Properties predicted by machine learning (not simulated directly).

potassium barium telluride (K<sub>2</sub>Ba<sub>2</sub>Te<sub>3</sub>) (space group R-3m) was studied in ML-r2SCAN+rVV10, where its bulk elastic modulus equals 21.7 GPa. the tetragonal Th<sub>2</sub>N<sub>2</sub>Te(101)/orthorhombic CaSc<sub>2</sub>O<sub>4</sub>(001) heterojunction, coincidence cell 2 was studied in ML-r2SCAN+rVV10 with HSE06 band edges, where its VBO (Th<sub>2</sub>N<sub>2</sub>Te relative to CaSc<sub>2</sub>O<sub>4</sub>) equals 2.92 eV.